Machine-learning estimates, not calculations

| Crystal | Method | Remark | Interface separation energy [J m-2] |
|---|---|---|---|
| SrHg(100) grown on Si(111) | surrogate r2SCAN+rVV10 | this method failed a lab check: work of separation | 2.46 |
| Pm-3m ZrRh3(100) on Pnnm InS(010) | surrogate r2SCAN+rVV10 | this method failed a lab check: work of separation | 2.92 |
| Zr(10-11) grown on MoC(11-20) | surrogate r2SCAN+rVV10 | - | 4.54 |
| ZnSe(110) grown on cubic CsPbBr3(100) | surrogate r2SCAN+rVV10 | - | 0.36 |
| Cs2S(100) grown on Cu2ZnSnS4(100) | surrogate r2SCAN+rVV10 | - | 0.57 |
| P-421c Pd4Se(110) on P3121 GeO2(10-10) | surrogate r2SCAN+rVV10 | this method failed a lab check: work of separation | 2.17 |
| SrSn2As2(0001) grown on GaS(0001) | surrogate r2SCAN+rVV10 | this method failed a lab check: work of separation | 0.26 |
| YPt2(110) grown on Ru7B3(11-20) | surrogate r2SCAN+rVV10 | - | 3.88 |
| F-43m SiC(100) on F-43m TiPtGe(100) | surrogate r2SCAN+rVV10 | - | 4.64 |
| Y3Ge5(010) grown on TiS2(0001) | surrogate r2SCAN+rVV10 | this method failed a lab check: work of separation | 1.17 |
| VN(100) grown on PbS(110) | surrogate r2SCAN+rVV10 | this method failed a lab check: work of separation | 0.88 |
| NbTe2(10-1) grown on ZnF2(110) | surrogate r2SCAN+rVV10 | this method failed a lab check: work of separation | 0.28 |
| Pm-3m YB6(110) on C2/m Nb2Se(001) | surrogate r2SCAN+rVV10 | - | 1.41 |
| HoTl(100) grown on SrTiO3(100) | surrogate r2SCAN+rVV10 | this method failed a lab check: work of separation | 3.4 |
| RuB2(110) grown on NaCl(100) | surrogate r2SCAN+rVV10 | this method failed a lab check: work of separation | 0.48 |
| TaGe2(0001) grown on TaNi3(001) | surrogate r2SCAN+rVV10 | - | 4.35 |